# ML estimates for real and hypothetical materials

ScCu$_{2}$Ga$_{2}$ in #129 | ML-DFT-r2SCAN | electronic DOS at the Fermi energy 0.463 per eV per atom
YFe$_{4}$Cu$_{9}$As$_{3}$N$_{12}$ in #204 | ML-DFT-r2SCAN | electronic DOS at the Fermi energy 0.223 per eV per atom
MnBeNb$_{6}$Re$_{2}$Si$_{4}$ in #6 | ML-DFT-r2SCAN | electronic DOS at the Fermi energy 0.418 per eV per atom
AcPdGa in #12 | ML-r²SCAN+rVV10 | electronic DOS at the Fermi energy 0.454 per eV per atom
YSc$_{3}$Si$_{2}$Au$_{2}$ in #160 | ML-DFT-r2SCAN | electronic DOS at the Fermi energy 0.446 per eV per atom
Be$_{4}$Co$_{4}$SiGe$_{3}$ in #156 | ML-DFT-r2SCAN | electronic DOS at the Fermi energy 0.420 per eV per atom
La$_{5}$Sn$_{2}$Ge in #55 | ML-DFT-r2SCAN | electronic DOS at the Fermi energy 0.550 per eV per atom
MnCuAu$_{2}$ in #123 | ML-DFT-r2SCAN | electronic DOS at the Fermi energy 0.329 per eV per atom
LaRu$_{3}$C$_{2}$ in #191 | ML-DFT-r2SCAN | electronic DOS at the Fermi energy 0.525 per eV per atom
La$_{3}$Ag$_{2}$Al$_{3}$ in #63 | ML-DFT-r2SCAN | electronic DOS at the Fermi energy 0.79 per eV per atom
Er2Cu9Sn4W2 in P-4m2 | ML-DFT-r2SCAN | electronic DOS at the Fermi energy 0.368 per eV per atom
Y$_{4}$Sc in #139 | ML-DFT-r2SCAN | electronic DOS at the Fermi energy 0.99 per eV per atom
TbAs$_{2}$GeC in #63 | ML-DFT-r2SCAN | electronic DOS at the Fermi energy 0.208 per eV per atom
Mg6PdGa2 in P-62m | ML-DFT-r2SCAN | electronic DOS at the Fermi energy 0.327 per eV per atom
La12Zn5Al in Immm | ML-DFT-r2SCAN | electronic DOS at the Fermi energy 1.04 per eV per atom
Mn$_{11}$Ge$_{8}$ in #62 | ML-DFT-r2SCAN | electronic DOS at the Fermi energy 0.423 per eV per atom